Estimates for ideal, clean interfaces

formula, method, remark, work per unit area to separate the interface into two free surfaces [J m⁻²]
film of TiSi2 (010) (Cmcm) on Nb3Se4 (11-20) (P63/m), ML-estimated r2SCAN+rVV10, -, 1.96
film of Zr5Al3C (10-11) (P63/mcm) on RbYS2 (10-14) (R-3m), ML-estimated r2SCAN+rVV10, this method failed a lab check: work of separation, 1.2
P63/mmc V2AlC(0001) on F-43m GaSb(111)A, ML-estimated r2SCAN+rVV10, this method failed a lab check: work of separation, 2.97
film of NiTe2 (0001) (P-3m1) on CdCl2 (0001) (R-3m), ML-estimated r2SCAN+rVV10, this method failed a lab check: work of separation, 0.27
Pm-3m HoRh(100) on Pm-3m LaSn3(111), ML-estimated r2SCAN+rVV10, -, 2.83
film of LaCuO2 (11-20) (R-3m) on BaTiO3 (210) (P4mm), ML-estimated r2SCAN+rVV10, -, 1.15
Fd-3m Ti2C(100) on Cmcm CaPtO3(011), ML-estimated r2SCAN+rVV10, this method failed a lab check: work of separation, 5.08
film of Hf2Te (001) (C2/m) on LaCd (110) (Pm-3m), ML-estimated r2SCAN+rVV10, -, 1.41